Pt$_{2}$YC in #180 / ML-r2SCAN / reflectance (550 nm): 45 %
ZnDy$_{3}$Ca$_{3}$ in #63 / ML-r2SCAN / reflectance (550 nm): 58 %
CuSrBr$_{6}$ in #166 / ML-r2SCAN / reflectance (550 nm): 16 %
TiZr$_{2}$Hf$_{15}$Si$_{18}$ in #71 / ML-r2SCAN / reflectance (550 nm): 49 %